{"compound": "Sb8Se9", "space_group": "#166", "system": "Sb–Se antisite pair, charge: 0", "method": "ML-r2SCAN+rVV10", "formation energy of a pair of neighbouring anti-site defects [eV]": 0.40}
{"compound": "β-Al1.25In0.5Ga0.25O3/β-AlIn0.5Ga0.5O3 interface on a (001) β-Al0.75Ga1.25O3 substrate", "method": "an ML model of a dielectric-dependent hybrid with spin–orbit coupling", "remark": "this method failed a lab check", "CBO (β-AlIn0.5Ga0.5O3 − β-Al1.25In0.5Ga0.25O3) [eV]": -0.33}
{"compound": "TiNd2O5", "space_group": "#39", "method": "ML-r2SCAN meta-GGA", "bulk elastic modulus [GPa]": 141}
{"compound": "Pt2Mg9La", "space_group": "#229", "method": "ML-r2SCAN meta-GGA", "rigidity modulus [GPa]": 29.9}
{"compound": "RbAg2AsS4", "space_group": "I222", "system": "Ba on Rb's site", "method": "ML-r2SCAN with HSE06 band edges", "remark": "further charges may be stable", "transition level ε(+1/0) measured from the VBM [eV]": 1.18}
{"compound": "anhydrous carnotite (VUKO6)", "system": "(100) slab, from the bulk band edges", "method": "ML-HSE06 hybrid DFT", "E_vac − E_VBM [eV]": 6.72}
{"compound": "CrBi11F36", "space_group": "#5", "system": "neutral missing F atom, F-rich chemical potentials", "method": "ML-r2SCAN meta-GGA", "formation enthalpy [eV]": 4.16}
{"compound": "Pd(001) on BiOCl(001) (matlockite structure)", "method": "ML-r2SCAN+rVV10 with HSE06 band edges", "n-type SBH [eV]": 0.13}
{"compound": "Mo2VSr2Fr3SO8", "space_group": "#11", "system": "missing S atom", "method": "ML-HSE06 hybrid DFT", "remark": "further charges may be stable", "transition level ε(+1/0) measured from the VBM [eV]": 1.45}
{"compound": "ZrO2/crystalline Ti3ScN4 interface", "method": "ML-r2SCAN meta-GGA", "remark": "a learned potential made the glass; this method failed a lab check", "Φ_m,eff [eV]": 3.63}
{"compound": "BO1.09N0.27 deposited on ML WSe2", "method": "ML-r2SCAN with hybrid band edges", "remark": "a learned potential made the glass; this method failed a lab check", "conduction-band offset ΔE_c (B1O1.09N0.27 relative to WSe2) [eV]": 2.58}
{"compound": "In6Sc2TmN9", "space_group": "#1", "method": "ML-r2SCAN meta-GGA", "remark": "without LO-TO splitting", "highest Γ-point phonon frequency [cm⁻¹]": 661}